| Compound | Space group | System | Theory | Remark | Result |
|---|---|---|---|---|---|
| BaMgSbF | P4/nmm | Sb vacancy | ML-r²SCAN with HSE06 band edges | further charges may be stable | transition level ε(+1/0) measured from the VBM 1.54 eV |
| CuPO<sub>2</sub> | P6<sub>3</sub>/mmc | - | ML-DFT (r2SCAN) | - | shear modulus 32.1 GPa |
| Sr2HfTe4 | Pbam | - | ML-DFT (r2SCAN) | - | estimated E<sub>g</sub> 0.71 eV |
| TlCuPuSe<sub>3</sub> | Cmcm | - | ML-hybrid DFT (HSE06) | - | estimated E<sub>g</sub> 0.68 eV |
| CdSi<sub>2</sub>Hg<sub>3</sub>S<sub>8</sub> | R3 | temperature: 300 | ML-DFT (r2SCAN) | - | direction-averaged phonon thermal conductivity of the isotopically pure crystal at 300 K from the Boltzmann transport equation with r2SCAN 0.57 W/m·K |
| Mg<sub>7</sub>Ni<sub>5</sub>O<sub>12</sub> | P3m1 | - | ML-r²SCAN+U | - | conduction-band effective mass 5.3 m_0 |
| Na<sub>2</sub>WSe<sub>4</sub>(100) slab | Fd-3m | - | ML-DFT (r2SCAN) | - | valence band maximum below the vacuum level 5.85 eV |
| Li<sub>4</sub>BeZnSi<sub>2</sub>O<sub>8</sub> | Pc | - | ML-r²SCAN+rVV10 | - | conduction-band effective mass 0.55 m_0 |
| NaLa2FeNi6 | P21/c | neutral Ni vacancy, Ni-rich | ML-r²SCAN+rVV10 | - | formation energy 0.58 eV |
| interface between LaSn<sub>3</sub> and Cd<sub>2</sub>SeTe(001) | - | - | ML-DFT (r2SCAN) | - | specific interface energy γ<sub>i</sub> -0.54 J m⁻² |
| In<sub>0.5</sub>Al<sub>0.375</sub>Ga<sub>0.125</sub>P–Ge heterointerface on a (001) Zn<sub>0.875</sub>Cd<sub>0.125</sub>Se substrate | - | - | ML-HSE06 with spin–orbit coupling | this method failed a lab check | valence band offset ΔE<sub>v</sub> (positive if lower in Ge) -1.24 eV |
| Hf<sub>3</sub>MnTe | P2<sub>1</sub>/m | - | ML-hybrid DFT (HSE06) | - | estimated E<sub>g</sub> 0.00 eV |
| Sr<sub>2</sub>Ca<sub>4</sub>SnGeTe<sub>8</sub> | C2/m | - | ML-r²SCAN+D4 | - | direction-averaged phonon thermal conductivity of the isotopically pure crystal at 300 K from the Boltzmann transport equation with r2SCAN 1.33 W/m·K |
| AgLaOS(001) (P4/nmm) covered by Bi<sub>2</sub>TeO<sub>6</sub>(010) (Cmce) | - | - | ML-r²SCAN+rVV10 with HSE06 band edges | - | valence band offset ΔE<sub>v</sub> (positive if lower in AgLaOS) -1.70 eV |
| LaBiOSe<sub>2</sub>(001) slab | P4/nmm | - | ML-r²SCAN+U | - | valence band maximum below the vacuum level 5.47 eV |
| CdB<sub>2</sub>Te<sub>4</sub> | I-4 | at 300 K | ML-DFT (r2SCAN) | - | monoisotopic lattice thermal conductivity 4.8 W/m·K |
| MnCo<sub>2</sub>Ag<sub>2</sub>Au<sub>3</sub> | C2/m | - | ML-DFT (r2SCAN) | - | formation energy per atom 0.00 eV/atom |
| Sr3Al2O6 | I4/mmm | - | ML-DFT (r2SCAN) | - | optical dielectric constant calculated with r2SCAN 3.41 |
| Mg<sub>2</sub>Be<sub>5</sub>Hg<sub>7</sub>Te<sub>9</sub>Se<sub>5</sub>(010) slab | P1 | - | ML-r²SCAN+rVV10 | - | valence band maximum below the vacuum level 5.58 eV |
| BO<sub>0.91</sub>N<sub>0.39</sub>/Ge interface | - | - | ML-r²SCAN with hybrid band edges | a learned potential made the glass; this method failed a lab check | conduction band offset ΔE<sub>c</sub> (positive if lower in Ge) 4.48 eV |
| amorphous Si<sub>0.22</sub>Sb<sub>0.3</sub>Te<sub>0.48</sub> | - | - | ML-r²SCAN+D3 | a learned potential made the glass | ΔE<sub>f</sub> 0.05 eV/atom |
| AlRuF<sub>6</sub> | R-3 | - | ML-DFT (r2SCAN) | - | bulk elastic modulus 46.9 GPa |
| Nb<sub>0.9</sub>Ge<sub>0.1</sub>O<sub>2.45</sub>/WSe<sub>2</sub> monolayer interface | - | - | ML-r²SCAN with hybrid band edges | a learned potential made the glass; this method failed a lab check | conduction band offset ΔE<sub>c</sub> (positive if lower in WSe<sub>2</sub>) -0.46 eV |
| β-Al<sub>0.5</sub>In<sub>0.5</sub>GaO<sub>3</sub>–β-(Al<sub>0.25</sub>Ga<sub>0.75</sub>)<sub>2</sub>O<sub>3</sub> heterointerface on a (001) β-In<sub>0.25</sub>Ga<sub>1.75</sub>O<sub>3</sub> substrate | - | - | an ML model of a dielectric-dependent hybrid with spin–orbit coupling | this method failed a lab check | valence band offset ΔE<sub>v</sub> (positive if lower in β-Al<sub>0.5</sub>Ga<sub>1.5</sub>O<sub>3</sub>) 0.11 eV |
| Y<sub>2</sub>Hf<sub>2</sub>V<sub>3</sub>ReRh<sub>2</sub> | Pmmm | - | ML-DFT (r2SCAN) | - | bulk elastic modulus 129 GPa |
| RbLaO<sub>2</sub>(0001) (R-3m)/TaTe<sub>4</sub>(100) (P4/mcc) stack | - | - | ML-r²SCAN+rVV10 | this method failed a lab check | work per unit area to separate the interface into two free surfaces 0.38 J m⁻² |
| ordered Ge<sub>0.25</sub>Si<sub>0.75</sub>C | I-42m | C<sub>i</sub> | ML-r²SCAN with HSE06 band edges | further charges may be stable | transition level ε(0/−1) measured from the VBM 2.34 eV |
| Na2ZrO3 | Cc | (010) surface | ML-DFT (r2SCAN) | - | surface energy σ 0.98 J m⁻² |
| Mn<sub>2</sub>ZrO<sub>6</sub> | C2/m | at 300 K | ML-r²SCAN+U | - | monoisotopic lattice thermal conductivity 19.3 W/m·K |
| IrSc<sub>31</sub>Sb<sub>32</sub> | C2 | - | ML-r²SCAN+rVV10 | - | estimated E<sub>g</sub> 0.00 eV |
| interface between ZrGa and ZnO(10-10) | - | - | ML-r²SCAN with HSE06 band edges | this method failed a lab check | Schottky barrier to the conduction band -0.27 eV |
| AgMg<sub>2</sub>GaS<sub>4</sub> | I-42m | C<sub>S</sub>, in the growth that favours it most | ML-r²SCAN with HSE06 band edges | further charges may be stable | E<sub>form</sub> (E<sub>F</sub> at midgap) 4.92 eV |